Predictions of a model fitted to DFT for real and hypothetical materials (not calculations).

Compound; Space group; System; Functional; Remark; Result
orthorhombic Pd2AuAs6; Pca21, No. 29; -; ML-r²SCAN; -; enthalpy of formation -0.22 eV atom⁻¹
1L ZrSe3 in contact with Ir(100); -; -; ML-r2SCAN+rVV10; -; unrelaxed work of adhesion 2.51 J/m^2
Sc4FeCo5Ir5; I-42m; -; ML-r²SCAN; -; bulk modulus B0 184 GPa
amorphous Si60Ni40 oxide; -; -; ML-r2SCAN with HSE06's shift; "a learned potential made the glass; this method failed a lab check"; estimated Eg (Tauc) 5.03 eV
monoclinic CaY2O4(110) surface; C2/c, No. 15; from the bulk band edges; ML-r²SCAN; -; ionization potential (IP) 4.79 eV
monoclinic silicon disulfide (SiS2); P21/c, No. 14; C substitutional on Si (CSi), under the most favorable growth conditions for the defect; ML-r2SCAN with HSE06 band edges; further charges may be stable; defect formation energy with EF halfway between the VBM and CBM 1.51 eV
interface between Ba(110) and zinc blende-structured BAs(110); -; -; ML-r2SCAN+rVV10 with HSE06 band edges; -; electron barrier height 1.28 eV
a-Hf0.8Mg0.2O1.54N0.17 deposited on GaN; -; -; ML-r2SCAN with hybrid band edges; "a learned potential made the glass; this method failed a lab check"; conduction band lineup (Hf0.8Mg0.2O1.54N0.17 measured from GaN) 1.63 eV
tetragonal KInSe2; I4/mcm, No. 140; Se vacancy (VSe); ML-DD-RSH-CAM; further charges may be stable; (0/+) level relative to the valence band maximum 1.55 eV
rhombohedral Rb2Pd2Ge; R-3m, No. 166; -; ML-optB86b-vdW; -; estimated bandgap energy 0.00 eV
tetragonal Au4Ge3; I41/amd, No. 141; Ge vacancy hopping, path: the easiest; ML-r2SCAN on a learned potential's paths; -; activation energy for migration 0.55 eV
In0.125Al0.4375Ga0.4375P/GaSb0.125P0.875 heterostructure on GaAs(110); -; -; ML-HSE06 + SOC; this method failed a lab check; valence band lineup (In0.125Al0.4375Ga0.4375P measured from GaP0.875Sb0.125) -0.54 eV
CaTi6Ge6; P6/mmm; -; ML-PBEsol; -; electrical resistivity at 300 K 56 μΩ-cm
a-Ti0.79Sr0.21O1.79; -; -; ML-r²SCAN; a learned potential made the glass; zero-frequency dielectric constant 25.2
triclinic LiCaP3O9; P-1, No. 2; calculated at 300 K; ML-r²SCAN; -; monoisotopic lattice thermal conductivity 2.24 W/m-K
monoclinic ZrTiMoO7(100) surface; P21/c, No. 14; -; ML-r2SCAN+rVV10; -; ionization potential (IP) 8.40 eV